Neural-network predictions for materials that may not exist (not first-principles results).

Task: estimate the ML-r²SCAN result for monoclinic Mo₂EuKO₈ (P2₁/m).
Answer: E(VB) − E(VB−1) in the spin channel of the valence-band maximum 0.001 eV

Q: What does ML-r²SCAN+rVV10 give for monoclinic NpInBr₄ (C2/c)?
A: The E(VB) − E(VB−1) in the spin channel of the valence-band maximum is 0.019 eV.

Task: estimate the ML-r²SCAN+U result for triclinic Ti₅Cr₅La₈Pu₂O₃₀ (P1̄).
Answer: E(VB) − E(VB−1) in the spin channel of the valence-band maximum 0.027 eV

Task: estimate the ML-r²SCAN result for monoclinic V₂Mg₃O₈ (P2₁/c).
Answer: E(VB) − E(VB−1) in the spin channel of the valence-band maximum 0.006 eV

Q: What does ML-r²SCAN give for RaLaZnRuO6 (I-4)?
A: The E(VB) − E(VB−1) in the spin channel of the valence-band maximum is 0.045 eV.

Task: estimate the ML-r²SCAN result for tetragonal GdYAs₂O₈ (I4̄m2).
Answer: E(VB) − E(VB−1) in the spin channel of the valence-band maximum 0.021 eV

Task: estimate the ML-r²SCAN+U result for orthorhombic CoSnSbO₅ (Pmn2₁).
Answer: E(VB) − E(VB−1) in the spin channel of the valence-band maximum 0.006 eV

Task: estimate the ML-r²SCAN+rVV10 result for monoclinic PuBi₂K₂Se₆ (C2/m).
Answer: E(VB) − E(VB−1) in the spin channel of the valence-band maximum 0.087 eV

Q: What does ML-r²SCAN+rVV10 give for GdCeGeI2 (P3m1)?
A: The E(VB) − E(VB−1) in the spin channel of the valence-band maximum is 0.018 eV.

Q: What does ML-r²SCAN give for orthorhombic FeMnLi₉C₃N₆ (P222₁)?
A: The E(VB) − E(VB−1) in the spin channel of the valence-band maximum is 0.008 eV.

Q: What does ML-r²SCAN give for trigonal ZnCeTlAs₂ (P3m1)?
A: The E(VB) − E(VB−1) in the spin channel of the valence-band maximum is 0.158 eV.

Task: estimate the ML-r²SCAN+U result for trigonal Cu₂GeF₈ (P3c1).
Answer: E(VB) − E(VB−1) in the spin channel of the valence-band maximum 0.005 eV